gold(111)/aluminum fluoride (11−20) (rhombohedral trifluoride type); ML-r2SCAN+rVV10 with HSE06 band edges; electron barrier 2.08 eV
titanium nitride (001)/lanthanum scandate (010) (orthorhombic perovskite type); ML-r2SCAN+rVV10 with HSE06 band edges; electron barrier 2.09 eV
molybdenum(110)/yttrium phosphate (100) (zircon type); ML-r2SCAN+rVV10 with HSE06 band edges; electron barrier 3.29 eV
chromium(110)/calcium stannate (001) (orthorhombic perovskite type); ML-r2SCAN+rVV10 with HSE06 band edges; electron barrier 0.06 eV